Properties predicted by machine learning for possibly hypothetical materials:

When Gd2 Ge1 Mo1 O8 in I-4 is calculated with ML-r2SCAN + spin-orbit coupling, the valence spin splitting is 7.71 meV. When C<sub>26</sub>H<sub>28</sub>MgN<sub>4</sub>O<sub>8</sub> in P-1 is calculated with ML-r2SCAN + spin-orbit coupling, the valence spin splitting is 0.00 meV. We ran ML-r2SCAN + spin-orbit coupling on Cd2 H1 Na1 O7 Se2 in Pnma and found that its valence spin splitting is 0.00 meV. When O3 Sr2 Zn1 in Cmce is calculated with ML-r2SCAN + spin-orbit coupling, the valence spin splitting is 0.00 meV. When Cl4 Fr1 Sb3 in I4/mmm is calculated with ML-r2SCAN + spin-orbit coupling, the valence spin splitting is 0.00 meV. We ran ML-r2SCAN + spin-orbit coupling on Ag2 Ce1 Hf1 O6 Rb2 in P-1 and found that its valence spin splitting is 0.00 meV. We ran ML-r2SCAN + spin-orbit coupling on NaRaAlH6 in F-43m and found that its valence spin splitting is 0.05 meV. When Ba2(Te2O5)(TeO3) in P-1 is calculated with ML-r2SCAN + spin-orbit coupling, the valence spin splitting is 0.00 meV. We ran ML-r2SCAN + spin-orbit coupling on Rb2 S1 Se2 Si1 in C2/m and found that its valence spin splitting is 0.00 meV. We ran ML-r2SCAN + spin-orbit coupling on O12 P3 Rb1 Th2 in P2/c and found that its valence spin splitting is 0.00 meV. When Ag1 F6 Fr2 Sc1 in Fm-3m is calculated with ML-r2SCAN + spin-orbit coupling, the valence spin splitting is 0.00 meV. When Ag2 H30 N4 O8 Si32 in P-1 is calculated with ML-r2SCAN + spin-orbit coupling, the valence spin splitting is 0.00 meV. When S2 Se1 Sr3 in P-3m1 is calculated with ML-r2SCAN + spin-orbit coupling, the valence spin splitting is 0.00 meV. We ran ML-r2SCAN + spin-orbit coupling on CaAgBiSe3 in P21/m and found that its valence spin splitting is 0.00 meV. We ran ML-r2SCAN + spin-orbit coupling on Ba2 Mo1 N3 in P-1 and found that its valence spin splitting is 0.00 meV. When Cs4 In4 Se1 Te7 in R3m is calculated with ML-r2SCAN + spin-orbit coupling, the valence spin splitting is 0.36 meV. We ran ML-r2SCAN + spin-orbit coupling on C<sub>10</sub>H<sub>16</sub>CuIP<sub>4</sub>S<sub>2</sub> in C2/c and found that its valence spin splitting is 0.00 meV. We ran ML-r2SCAN + spin-orbit coupling on Ag4 H2 O2 S1 in P-1 and found that its valence spin splitting is 0.00 meV. We ran ML-r2SCAN + spin-orbit coupling on B2 O6 Pa1 Rb1 in P-31c and found that its valence spin splitting is 0.00 meV. When As3 O1 Sr3 Ta1 in Pnma is calculated with ML-r2SCAN + spin-orbit coupling, the valence spin splitting is 0.00 meV. We ran ML-r2SCAN + spin-orbit coupling on KSbOSe in Cc and found that its valence spin splitting is 19.13 meV. We ran ML-r2SCAN + spin-orbit coupling on Ag1 Bi1 Ca1 Te3 in P2<sub>1</sub>/m and found that its valence spin splitting is 0.00 meV. When Li1 O33 Pa13 in C2/m is calculated with ML-r2SCAN + spin-orbit coupling, the valence spin splitting is 0.00 meV. When Ca1 O7 Ta2 Tl2 in I4/mmm is calculated with ML-r2SCAN + spin-orbit coupling, the valence spin splitting is 0.00 meV.